Crystal	Symmetry	Case	Theory	Result
rhombohedral Nb₇Cu₃O₁₉	R3̄c	temp. 300 K	ML-r2SCAN+U	median group velocity of heat-carrying phonons 2.4 km s⁻¹
monoclinic Pd₂SbTe₂	C2/m	-	ML-r²SCAN	energy width ΔE of the hyperbolic window 0.00 eV
orthorhombic ordered ZnBr₀.₅Cl₁.₅	Cmc2₁	-	ML-r2SCAN+rVV10	E_form (SOC) -1.3 eV per atom
tetragonal MoV₈Y₇O₃₂	I4̄	-	ML-r2SCANh	volume magnetization μ_0M 0.05 T
monoclinic Al₃Nb₉Zr₃Ge₈	C2/c	-	ML-r²SCAN	resistivity × MFP, worst axis 39 ×10⁻¹⁶ Ω m²
monoclinic SnH₃Be	Cc	-	ML-r2SCAN+rVV10	predicted minimum direct band gap 2.3 eV
tetragonal Ga₅Zn₃Hf₂	P4̄m2	-	ML-r²SCAN	DOS(E_F) 0.27 per eV per atom
CoGaTe4	P2/m	-	ML-r2SCAN+rVV10	energy change from FM to the most stable non-FM ordering -1 meV per magnetic atom
trigonal MnMgCaF₆	P3̄1c	-	ML-r2SCAN+U	amorphous limit of the lattice thermal conductivity 1.3 W m-1 K-1
triclinic VBiBaO₅	P1̄	-	ML-r2SCAN+SOC	r2SCAN gap with SOC 3.2 eV
monoclinic Ge₂Si₂O₇	C2	-	ML-r2SCAN+U	stiffness coefficient c13 32 GPa
orthorhombic RhBe₂Li	Pca2₁	-	ML-r²SCAN	magnetic moment 0.00 μB per atom